ML estimates for known or invented materials (not simulated directly)

compound	symmetry	functional	largest principal plasma frequency [eV]
tetragonal Ba3Mg2	P4_2/mnm, tetragonal	ML-r2SCAN	2.2